Neural-network predictions for possibly hypothetical materials (not calculations)

orthorhombic barium scandium iron oxide BaScFeO4 [Pnma] by ML-r2SCAN => estimated min. direct gap 1.79 eV
orthorhombic Bi1 F1 H2 O2 [Pmmn] by ML-HSE06 => estimated min. direct gap 4.82 eV